Estimates from a network trained on simulations for real and hypothetical materials (not first-principles results)

[ML-DFT (r2SCAN)] YMgZn (P-62m): opaque-surface solar absorptance α_sol = 35.5 %
[ML-DFT (r2SCAN)] N4Y6Zn (Cmcm, #63): opaque-surface solar absorptance α_sol = 57.5 %
[ML-DFT (r2SCAN)] Hf3N (R-3c, #167): opaque-surface solar absorptance α_sol = 49.0 %
[ML-DFT (r2SCAN)] ZrRu2InB (P4/mmm): opaque-surface solar absorptance α_sol = 50.4 %
[ML-DFT (r2SCAN)] RhSrZn (Imma, #74): opaque-surface solar absorptance α_sol = 41.9 %
[ML-DFT (r2SCAN)] Y3Sc3Nb5Ni (R-3m): opaque-surface solar absorptance α_sol = 37.5 %
[ML-DFT (r2SCAN)] Rh9V2Zn (P4/mmm, #123): opaque-surface solar absorptance α_sol = 25.6 %
[ML-DFT (r2SCAN)] Cu3Dy3Mg (Cmcm, #63): opaque-surface solar absorptance α_sol = 33.3 %
[ML-r2SCAN+rVV10] Sr2TlAs2 (Cmc21): opaque-surface solar absorptance α_sol = 64.5 %
[ML-DFT (r2SCAN)] Mn5Sb (C2/m, #12): opaque-surface solar absorptance α_sol = 46.3 %
[ML-DFT (r2SCAN)] FeInU2 (P21/m, #11): opaque-surface solar absorptance α_sol = 39.1 %
[ML-DFT (r2SCAN)] Mn4MoSb (F-43m, #216): opaque-surface solar absorptance α_sol = 41.4 %
[ML-DFT (r2SCAN)] Ba2IrSi2 (C2/m, #12): opaque-surface solar absorptance α_sol = 55.3 %
[ML-DFT (r2SCAN)] Cu3PdTh (C2/m, #12): opaque-surface solar absorptance α_sol = 39.5 %
[ML-DFT (r2SCAN)] Sc3RuAg2 (Cmmm): opaque-surface solar absorptance α_sol = 43.8 %
[ML-DFT (r2SCAN)] Pd3InO6 (Cmmm): opaque-surface solar absorptance α_sol = 63.1 %